Surrogate-model predictions

{"compound": "rhombohedral PtCoO2(01-12) on an orthorhombic Pd2B(010) substrate", "method": "ML-predicted r2SCAN+rVV10", "W_sep [J m⁻²]": 1.7}
{"compound": "hexagonal NbAu2(10-10) on a tetragonal WSi2(001) substrate", "method": "ML-predicted r2SCAN+rVV10", "W_sep [J m⁻²]": 4.4}
{"compound": "rhombohedral LiPb(10-11) on a tetragonal BaMoO4(001) substrate", "method": "ML-predicted r2SCAN+rVV10", "remark": "this method failed a lab check: work of separation", "W_sep [J m⁻²]": 0.8}
{"compound": "tetragonal CaHI(001) on an orthorhombic RuAs2(010) substrate", "method": "ML-predicted r2SCAN+rVV10", "W_sep [J m⁻²]": 0.2}
{"compound": "Pm-3m HoHg(100) on Fm-3m NaBr(100)", "method": "ML-predicted r2SCAN+rVV10", "remark": "this method failed a lab check: work of separation", "W_sep [J m⁻²]": 0.5}
{"compound": "Cmcm NbB(010) on P63mc BeO(10-10)", "method": "ML-predicted r2SCAN+rVV10", "remark": "this method failed a lab check: work of separation", "W_sep [J m⁻²]": 1.5}
{"compound": "Fm-3m Co(111) on Pm-3m TmIn3(100)", "method": "ML-predicted r2SCAN+rVV10", "W_sep [J m⁻²]": 2.7}
{"compound": "tetragonal Mn2Au(110) on a rhombohedral TeO3(0001) substrate", "method": "ML-predicted r2SCAN+rVV10", "remark": "this method failed a lab check: work of separation", "W_sep [J m⁻²]": 4.7}
{"compound": "cubic YPt3(111) on a cubic ZnSe(110) substrate", "method": "ML-predicted r2SCAN+rVV10", "remark": "this method failed a lab check: work of separation", "W_sep [J m⁻²]": 1.4}
{"compound": "CuPd(110) in contact with O-terminated PtCoO2(0001) (delafossite structure)", "method": "ML-predicted r2SCAN+rVV10", "remark": "this method has passed no lab check, and failed one on pairs that react", "W_sep [J m⁻²]": 2.8}
{"compound": "rhombohedral MoB2(10-14) on a cubic K(100) substrate", "method": "ML-predicted r2SCAN+rVV10", "W_sep [J m⁻²]": 1.2}
{"compound": "rhombohedral PdCoO2(01-12) on a tetragonal Pt3Ge(211) substrate", "method": "ML-predicted r2SCAN+rVV10", "W_sep [J m⁻²]": 1.9}